Estimated by a model fitted to DFT

formula & theory & work of separation [J/m²] \\
\hline
B2 TbZn(111) grown on tetragonal V$_8$N(100) & estimated r2SCAN+rVV10 & 3.56 \\